Estimates for ideal, clean interfaces

cubic BaMoO₃ (100)/B1 ErAs (100)
functional: estimated r2SCAN+rVV10
work of separation: 2.5 J/m²

orthorhombic PtSi (011)/rhombohedral Zr₃O (10-11)
functional: estimated r2SCAN+rVV10
work of separation: 3.5 J/m²

cubic Si (110)/orthorhombic ThSe₂ (100)
functional: estimated r2SCAN+rVV10
work of separation: 1.1 J/m²

orthorhombic SrHfO₃ (010)/pyrite-type PtAs₂ (100)
functional: estimated r2SCAN+rVV10
work of separation: 1.1 J/m²

orthorhombic InGaN₂ (010) [wurtzite (10-10)]/γ-Ca₂GeO₄ (100)
functional: estimated r2SCAN+rVV10
work of separation: 1.9 J/m²

C2/m NbAs2(20-1) on Pnma Cr3C(001)
functional: estimated r2SCAN+rVV10
work of separation: 4.2 J/m²

P42/mnm IrO2(110) on P63/mmc Co(10-10)
functional: estimated r2SCAN+rVV10
work of separation: 2.7 J/m²

cubic Laves phase LuIr₂ (110)/monoclinic LuNbO₄ (010)
functional: estimated r2SCAN+rVV10
remark: this method failed a lab check: work of separation
work of separation: 1.5 J/m²

Pnma Ir2Si(001) on P21/c Ca3WO6(010)
functional: estimated r2SCAN+rVV10
remark: this method failed a lab check: work of separation
work of separation: 2 J/m²

I-4 Cu2ZnGeTe4(100) on Pbcm CaNb2O4(100)
functional: estimated r2SCAN+rVV10
work of separation: 1.3 J/m²

rhombohedral NiS (02-21)/rhombohedral Bi₂Se₃ (0001)
functional: estimated r2SCAN+rVV10
remark: this method failed a lab check: work of separation
work of separation: 0.4 J/m²

trigonal CaZn₂P₂ (0001)/trigonal CaI₂ (0001)
functional: estimated r2SCAN+rVV10
work of separation: 0.2 J/m²